Estimated by a model fitted to DFT

Q: What does surrogate HSE06 give for Ca on Si's site next to interstitial Li in alpha-quartz SiO2 in P3221 (remark: shallow levels aren't counted)?
A: The transition level below conduction band (0/-1) is 5.63 eV.